La6RuZn5 in Immm, (101) surface by ML-r2SCAN → WF 2.83 eV
Ir$_{2}$AsO$_{5}$ in P$\bar{1}$, (1$\bar{1}$0) face by ML-r2SCAN+rVV10 → WF 5.55 eV
SiGe$_{3}$ covered by Ga$_{0.8}$Ge$_{0.2}$O$_{1.16}$N$_{0.29}$ by ML-r2SCAN with hybrid band edges (remark: a learned potential made the glass; this method failed a lab check) → electron tunneling barrier 0.04 eV
Lu$_{6}$Y$_{4}$Te$_{15}$ in C2/m by ML-r2SCAN → B$_{0}$ 26.6 GPa
NbTcSe$_{4}$ in bilayer form by ML-r2SCAN+rVV10 (remark: this method failed a lab check) → ideal work of separation 0.355 J/m2
Sn(100) on BN(0001) (layered boron nitride structure) by ML-r2SCAN+rVV10 with HSE06 band edges → Schottky barrier Φ$_{n}$ 2.94 eV
Hf$_{5}$CuAl$_{3}$ in P6$_{3}$/mcm by ML-r2SCAN → Drude plasma energy ħΩ_p 3.10 eV
Ca$_{3}$MgU$_{2}$N$_{6}$ in C2/m, (31$\bar{1}$) face by ML-r2SCAN → ionization potential (IP) 2.19 eV
amorphous Zn-Al-W-O-N (cation ratio Zn:Al:W = 56:37:7, N/(N+O) = 0.5) by ML-r2SCAN with HSE06's shift (remark: a learned potential made the glass; this method failed a lab check) → predicted Tauc optical gap 2.86 eV
Ag8W in I4/mmm, (100) surface by ML-r2SCAN → E$_{surf}$ 1.10 J/m2
P-3m1 Li2CeN2(0001) on I-42d AgGaS2(110) by ML-r2SCAN+rVV10 with HSE06 band edges → E$_{v}$(Li$_{2}$CeN$_{2}$) - E$_{v}$(AgGaS$_{2}$) 0.42 eV
PTeSe in bilayer form by ML-r2SCAN+rVV10 (remark: this method failed a lab check) → ideal work of separation 0.291 J/m2